Estimated by a model fitted to DFT

{"compound": "4H-silicon carbide", "space_group": "#186", "system": "tin–beryllium complex (Sn_C–Be_Si)", "method": "surrogate HSE06 hybrid DFT", "remark": "shallow levels aren't counted", "donor level (+/0) below Ec [eV]": 2.53}
{"compound": "2H-tungsten diselenide", "system": "vacancy–lithium complex (V_Se–Li_W)", "method": "ML-HSE06 hybrid DFT", "remark": "shallow levels aren't counted", "triple acceptor level (2-/3-) below Ec [eV]": 0.03}
{"compound": "diamond-cubic germanium", "space_group": "#227", "system": "oxygen–sulfur complex (O_i–S_Ge)", "method": "surrogate HSE06 hybrid DFT", "remark": "shallow levels aren't counted", "double donor level (2+/+) below Ec [eV]": 0.47}
{"compound": "MgO (magnesia)", "space_group": "#225", "system": "gallium–carbon complex (Ga_Mg–C_Mg)", "method": "ML-predicted HSE06 hybrid DFT", "remark": "shallow levels aren't counted", "double acceptor level (-/2-) below Ec [eV]": 1.27}
{"compound": "quartz (silicon dioxide)", "space_group": "#154", "system": "selenium–magnesium complex (Se_O–Mg_Si)", "method": "ML-estimated HSE06 hybrid DFT", "remark": "shallow levels aren't counted", "acceptor level (0/-) below Ec [eV]": 3.78}
{"compound": "diamond cubic silicon", "system": "fluorine–beryllium complex (F_i–Be_i)", "method": "ML-estimated HSE06 hybrid DFT", "remark": "shallow levels aren't counted", "transition level (+/-) below Ec [eV]": 0.1}
{"compound": "zincblende boron nitride", "system": "vacancy–molybdenum complex (V_N–Mo_B)", "method": "ML-estimated HSE06 hybrid DFT", "remark": "shallow levels aren't counted", "double donor level (2+/+) below Ec [eV]": 3.59}
{"compound": "wurtzite GaN", "space_group": "P63mc", "system": "Re on Ga's site next to interstitial Ga", "method": "surrogate HSE06 hybrid DFT", "remark": "shallow levels aren't counted", "donor level (+/0) below Ec [eV]": 0.44}
{"compound": "monoclinic hafnia", "system": "nitrogen–nitrogen complex (N_O–N_O)", "method": "surrogate HSE06 hybrid DFT", "remark": "shallow levels aren't counted", "double donor level (2+/+) below Ec [eV]": 3.28}
{"compound": "HfZrO4 (HZO)", "space_group": "#7", "system": "tungsten–carbon complex (W_Zr–C_Zr), ordered arrangement of the alloy atoms", "method": "ML-predicted HSE06 hybrid DFT", "remark": "shallow levels aren't counted", "triple donor level (3+/2+) below Ec [eV]": 4.94}
{"compound": "tetragonal STO", "space_group": "#140", "system": "rhenium–copper complex (Re_Sr–Cu_Ti)", "method": "surrogate HSE06 hybrid DFT", "remark": "shallow levels aren't counted", "donor level (+/0) below Ec [eV]": 1.65}